| Crystal | Symmetry | Method | Debye temperature θD from the average phonon frequency [K] |
|---|---|---|---|
| rhombohedral CdGaSbS | No. 160 | ML-r2SCAN+rVV10 | 309 |
| Gd2PbS5 | Pbam | ML-r2SCAN | 339 |
| rhombohedral La3InTe6 | No. 160 | ML-r2SCAN+rVV10 | 184 |
| tetragonal MnRu4Al3 | No. 123 | ML-r2SCAN | 454 |
| NaAgMnO2 | C2/m | ML-r2SCAN+U | 497 |
| Ba2AlMoO6 | I4/mmm | ML-r2SCAN+U | 628 |
| orthorhombic YInBi6O12 | No. 23 | ML-r2SCAN+rVV10 | 503 |
| orthorhombic VZnSnO2F5 | No. 26 | ML-r2SCAN | 570 |
| monoclinic Ba5ZrC5 | No. 12 | ML-r2SCAN+rVV10 | 551 |
| trigonal Sr2MnCrSe2O12 | No. 149 | ML-r2SCAN | 784 |
| KAgO | Pnma | ML-r2SCAN | 386 |
| tetragonal BaSrLu2AtIO4 | No. 129 | ML-r2SCAN | 409 |
| cubic Ba2GaRuO6 | No. 225 | ML-r2SCAN | 579 |
| InMn2F6 | C2 | ML-r2SCAN+U | 427 |
| Ba2AlRuO6 | R-3m | ML-r2SCAN | 643 |
| Ba2YH3Cl4 | P21 | ML-r2SCAN | 692 |
| tetragonal Ba8Sn3Nb4Te24 | No. 136 | ML-r2SCAN | 186 |
| cubic Cs3IrO3 | No. 198 | ML-r2SCAN+rVV10 | 383 |
| Sb9NbO25 | I-4 | ML-r2SCAN | 769 |
| tetragonal Sr2SnO3F2 | No. 129 | ML-r2SCAN | 514 |
| monoclinic AlPS3 | No. 12 | ML-r2SCAN+rVV10 | 527 |
| cubic SrOs2 | No. 227 | ML-r2SCAN | 218 |
| tetragonal Cs2KSrF6 | No. 139 | ML-r2SCAN+U | 284 |
| MgCoO2 | P4/mmm | ML-r2SCAN | 665 |